These calculated values have been blurred a little, so none is exact.

Within the approximate DFT (r2SCAN) approximation, the migration barrier (along [0 0 1]) for H diffusing interstitially in ZrSiO₄ (I4₁/amd, zircon-type, q = +1) takes the value 0.4 eV.
Question: For the Sn (100)/1L arsenene junction, what is the unrelaxed work of separation in approximate r²SCAN+rVV10? Answer: 0.19 J/m².
What does approximate r²SCAN (Ansatz, on VASP's structure) give for the shift of the electron barrier of As for Si in the film (site 8, with 7 Ti and 2 Si as neighbours) at a contact of amorphous Ti0.50Si0.50 on Si, sample 15? -0.19 eV.
Note that the approximate HSE06+SOC hole barrier from the first layer into the second for the interface of InAlAs (In content 50%) with InGaP (In content 87.5%), pseudomorphic on InP(001) is 0.19 eV.
For Mn diffusing interstitially in Sc₂O₃ (Ia3̄, bixbyite, q = +3, unpaired electrons: 4), approximate DFT (r2SCAN) gives the migration barrier (in all three dimensions) as 1.4 eV.
The short answer is that the approximate hybrid DFT (HSE06) binding energy (positive if they attract) (between neutral defects) for Sn_{Zn}-Ga_{Zn} in wurtzite ZnO is 0.27 eV.
Applied to Ga- or In-site Sc at the In₀.₅Ga₀.₅P-on-GaAs(001) interface (impurity sheet density 1.56×10¹⁴ cm⁻²), approximate DFT (r2SCAN) gives the energy relative to the main interface site (in place of Ga, in the fourth atomic layer of GaAs) as 0.27 eV.
When Al on Ga's site next to N on O's site in β-Ga2O3 (C2/m) (remark: Al_Ga–N_O(+4) has rearranged away from the named sites; Al_Ga–N_O(+3) has rearranged away from the named sites; the host may rearrange around Al_Ga–N_O(+4)) is treated with approximate PBE0, the transition level above valence band (+4/+3) is about 1.53 eV.
With approximate hybrid DFT (HSE06), the metastable transition level below conduction band (+6/+5) for Hf_{Zr}-C_{O} in monoclinic ZrO₂ (P2₁/c) (remark: C_O–Hf_Zr(+6) may not be converged) is about 1.39 eV.
The short answer is that the approximate DFT (r2SCAN) segregation energy (from the interior of Si0.5Ge0.5) for the Si₀.₅Ge₀.₅/Si(001) heterostructure with an interfacial Ge or Si atom replaced by Ga (impurity sheet density 1.69×10¹⁴ cm⁻²) (remark: the alloy is an ordered stand-in) is 0.1 eV.
This section concerns the S-doped a-Ti₀.₅₀(Si,Ge)0.50/Si₀.₅Ge₀.₅ interface (sample 2, dopant on Si site 1 in layer 1, coordination 3 Ti + 2 Ge + 1 Si), whose shift of the electron barrier in approximate r²SCAN (VASP, relaxed) is 0.16 eV.
Turning to Nb_{Ti}-Al_{Ti} in rutile (TiO₂) (remark: sensitive to the host's soft mode), the approximate hybrid DFT (HSE06) binding energy (positive if they attract) (Al_Ti(+1) + Nb_Ti(+1) → Al_Ti–Nb_Ti(+2)) amounts to 0.2 eV.
If approximate hybrid DFT (HSE06) is used for N diffusing interstitially in ZnS (F4̄3m, zinc-blende, q = -1), the resulting migration barrier (in all three dimensions) is about 2.15 eV.
The table lists the approximate hybrid DFT (HSE06) binding energy (positive if they attract) (between neutral defects) for F on O's site next to N on O's site in alpha-quartz SiO2 (P3221) (remark: F_O–N_O(0) has rearranged away from the named sites; the host may rearrange around F_O(0)) as about 4.8 eV.
In this work, the shift of the electron barrier for an amorphous Ti₀.₅₀(Si,Ge)0.50 contact on Si₀.₅Ge₀.₅ (sample 14) with As next to 1 Ti, 3 Ge and 4 Si atoms at void site 1 of the film at the approximate HSE06 (VASP, unrelaxed, k points: 2) level is 0.21 eV.
For Pd diffusing interstitially in GeO₂ (P4₂/mnm, rutile, q = +2), approximate DFT (r2SCAN) gives the migration barrier (along [0 0 1]) as about 0.81 eV.
Applied to the Ge/Si(001) heterojunction with B on an interfacial Ge or Si site (impurity sheet density 1.69×10¹⁴ cm⁻²), approximate hybrid DFT (HSE06) gives the partition energy (inside Ge less inside Si) as -0.5 eV.
Method: approximate hybrid DFT (HSE06); property: partition energy (inside Ge less inside Si); structure: Cu as an interstitial at the interface of Ge on Si(110) (1.59×10¹⁴ per cm²) (remark: another sort of site lies lower); value: about 0.25 eV.
